# Output of a DFT surrogate

At the ML-r²SCAN+rVV10 level, Fr₂CsYCl₆ [Fm3̄m] shows a me* of 0.74 m0.
At the ML-r²SCAN+rVV10 level, ZrCr₄H₄(100) surface [I4/m] shows an electron work function of 3.97 eV.
According to ML-HSE06, HgTiNb₂O₈ [P2] has an electronic part of the relative permittivity (εel) of 5.24.
At the ML-r²SCAN with HSE06 band edges level, interstitial In in In7Ta3O18 [P1] (in the growth that favours it most) (remark: further charges may be stable) shows a midgap formation energy of -0.25 eV.
At the ML-r²SCAN+rVV10 with HSE06 band edges level, an orthorhombic lead chloride (001)/trigonal lanthanum oxide (0001) heterostructure shows a valence band lineup (PbCl₂ measured from La₂O₃) of -0.59 eV.
At the ML-r2SCAN level, crystalline Re3Cr on amorphous HfSiO4 with 4.5 O/nm² between them (remark: a learned potential made the glass) shows a work of adhesion Wad for rigid separation of 1.15 J/m2.
At the ML-r²SCAN+rVV10 with HSE06 band edges level, a palladium (001) coating on magnesium fluoride (110) shows a Schottky barrier to the conduction band of 3.41 eV.
At the ML-r²SCAN+rVV10 with HSE06 band edges level, a rhombohedral SnSb₂Te₄ (0001)/rhombohedral gallium fluoride (0001) heterostructure shows a valence band lineup (SnSb₂Te₄ measured from GaF₃) of 6.71 eV.